Estimated by a model fitted to DFT

Formula	Symmetry	System	Theory	Remark	Result
tetragonal strontium titanium trioxide	I4/mcm, tetragonal	silver substitutional on strontium complexed with an oxygen vacancy defect	estimated HSE06	shallow levels aren't counted	trap level Et − Ev (2+/+) 0.62 eV
4H-carborundum	-	nitrogen substitutional on carbon complexed with interstitial manganese	estimated HSE06	shallow levels aren't counted	trap level Et − Ev (2+/+) 1.44 eV
2H-tungsten(IV) selenide	-	tellurium substitutional on selenium complexed with a selenium vacancy defect	ML-HSE06	shallow levels aren't counted	trap level Et − Ev (0/-) 1.08 eV
diamond-cubic Ge	Fd-3m	Co on Ge's site next to interstitial Na	surrogate HSE06	shallow levels aren't counted	trap level Et − Ev (+/0) 0.13 eV
monoclinic ZrO2	P21/c	P on O's site next to interstitial Ni	ML-predicted HSE06	shallow levels aren't counted	trap level Et − Ev (5+/3+) 2.07 eV
cubic Y2O3	Ia-3	Li on Y's site next to interstitial Cu	ML-estimated HSE06	shallow levels aren't counted	trap level Et − Ev (2+/+) 0.39 eV
diamond cubic Si	Fd-3m	Pd on Si's site next to Pt on Si's site	estimated HSE06	shallow levels aren't counted	trap level Et − Ev (2+/+) 0.06 eV
2H-tungsten(IV) sulfide	-	hafnium substitutional on tungsten complexed with a tantalum substitutional on tungsten	ML-HSE06	shallow levels aren't counted	trap level Et − Ev (2-/3-) 1.11 eV
alpha-quartz silicon(IV) oxide	-	fluorine substitutional on oxygen complexed with interstitial lithium	ML-predicted HSE06	shallow levels aren't counted	trap level Et − Ev (0/2-) 7.66 eV
o-hafnium(IV) oxide	Pca2_1, orthorhombic	tungsten substitutional on hafnium complexed with a hafnium vacancy defect	surrogate HSE06	shallow levels aren't counted	trap level Et − Ev (0/2-) 1.54 eV
theta-aluminum(III) oxide	-	beryllium substitutional on aluminum complexed with a rhenium substitutional on aluminum	estimated HSE06	shallow levels aren't counted	trap level Et − Ev (+/0) 2.89 eV
rock-salt magnesium monoxide	-	interstitial cobalt complexed with interstitial potassium	ML-HSE06	shallow levels aren't counted	trap level Et − Ev (3+/2+) 2.63 eV